Properties predicted by machine learning for possibly hypothetical materials:

With ML-HSE06 with spin–orbit coupling, we obtain for Si0.1875Ge0.8125/Si0.78125Ge0.21875 on Si0.75Ge0.25(001) (remark: this method failed a lab check) an electron barrier from the first layer into the second layer of -0.28 eV.
Calculations on Ba4SiBi4 (space group P42/nmc) with ML-r2SCAN+rVV10 yield a predicted band-gap energy of 0.08 eV.
Calculations on NaNS2O4F2 (space group P21/c) with ML-DFT-r2SCAN yield a hole effective mass of 20.2 m_0.
Calculations on GaVMo3S8 (space group #160) with ML-DFT-r2SCAN yield an ε_inf of 12.0.
Calculations on the C12H12Cl2N2O4S (110) surface (space group #2) (from the bulk band edges) with ML-DFT-HSE06 yield an ionisation energy of 6.42 eV.
With ML-DFT-r2SCAN, we obtain for MgAlVS4 (space group #74) an ε_inf of 6.76.
Calculations on Ag replacing K in KGaSe2 (space group #33) (Δμ at the growth limit of lowest defect ΔHf) with ML-r2SCAN with HSE06 band edges (remark: further charges may be stable) yield a defect formation energy E^f for a mid-gap Fermi level of 0.34 eV.
Calculations on the Rh(111)/ML ZrSe2 junction with ML-r2SCAN+rVV10 with HSE06 band edges (remark: this method failed a lab check) yield an electron Schottky barrier of 0.41 eV.
With ML-DFT-r2SCAN, we obtain for Zn3CdFe3CoF16 (space group #10) an electron band mass of 0.53 m_0.
Calculations on the Be2Al7 (100) surface (space group #12) with ML-DFT-r2SCAN yield a specific surface energy of 1.00 J/m2.
With ML-DFT-r2SCAN, we obtain for Pa6GaSi (space group Fm-3m) a bulk modulus K of 107 GPa.
Calculations on Fm-3m NdSb(100) on Pbca PdS2(001) with ML-r2SCAN+rVV10 (remark: this method failed a lab check) yield an ideal work of separation (W_sep) of 0.60 J/m2.
With ML-DFT-r2SCAN, we obtain for amorphous B–N (66 at.% B and 34 at.% N) (remark: a learned potential made the glass) a dens. of 3.47 g/cm³.
Calculations on Br replacing Se in platinum diselenide (space group #166) with ML-DFT-HSE06 (remark: further charges may be stable) yield a donor level (1+/0) above Ev of 0.71 eV.
With ML-r2SCAN+rVV10, we obtain for Os(0001) on top of CaO(110) (rock salt type) (remark: this method failed a lab check) a separation work of 1.70 J/m2.
With ML-r2SCAN+rVV10, we obtain for amorphous Ga–Ge–Se (13 at.% Ga, 7 at.% Ge and 80 at.% Se) (remark: a learned potential made the glass) a dens. of 4.36 g/cm³.
Calculations on the (10-12) surface of Zr10In3Sb3 (space group P-62m) with ML-DFT-r2SCAN yield a work function Φ of 3.95 eV.
Calculations on the Li7BiNb2O10 (1-13) surface (space group #2) with ML-DFT-r2SCAN yield a specific surface energy of 0.67 J/m2.
With ML-DFT-r2SCAN, we obtain for Y11In9Ga4 (space group Cmmm) a free-carrier plasma frequency of 2.42 eV.
Calculations on the K8PaO6 (0001) surface (space group #148) with ML-r2SCAN+rVV10 yield a work function Φ of 2.78 eV.
Calculations on Ca4Pt15Zn (space group #123) with ML-DFT-r2SCAN yield a formation energy per atom of -0.62 eV per atom.
With ML-DFT-r2SCAN, we obtain for Tb3PtGe2 (space group Pnma) a formation energy per atom of -1.11 eV per atom.
Calculations on CaZn6Si2 (space group #123) with ML-DFT-r2SCAN yield a predicted band-gap energy of 0.00 eV.
With ML-DFT-r2SCAN, we obtain for the WMnSi (010) surface (space group #62) a work function Φ of 4.53 eV.
Calculations on Cu4Ga3AlSe8 (space group #1) with ML-DD-RSH-CAM with spin-orbit coupling yield a predicted band-gap energy of 1.96 eV.
With ML-r2SCAN+rVV10, we obtain for Mo(110) on top of N-terminated Ta2N(0001) (ε-Fe2N type) (remark: this method failed a lab check) a separation work of 4.15 J/m2.
With ML-DFT-r2SCAN, we obtain for amorphous SnInWOx (Sn:In:W = 40:36:24) (remark: a learned potential made the glass) a low-frequency dielectric constant of 14.9.
Calculations on ZrNb3Si2C2 (space group #47) with ML-DFT-r2SCAN yield a predicted band-gap energy of 0.00 eV.
With ML-DFT-HSE06, we obtain for a Pr-site vacancy in Pr3Cu3Sb4 (space group #220) (remark: further charges may be stable; 4f levels left out) a donor level (1+/0) above Ev of 0.09 eV.
Calculations on the In0.1875Al0.25Ga0.5625As0.375P0.625–Al0.375Ga0.625As heterointerface on a (001) AlP substrate with ML-HSE06 with spin–orbit coupling (remark: this method failed a lab check) yield a hole barrier from the first layer into the second layer of -0.25 eV.
With ML-DFT-r2SCAN, we obtain for MnFe2Rh3 (space group #47) a free-carrier plasma frequency of 4.28 eV.
Calculations on the (010) surface of ZnBe2Se3 (space group Fdd2) with ML-DFT-r2SCAN yield a specific surface energy of 0.47 J/m2.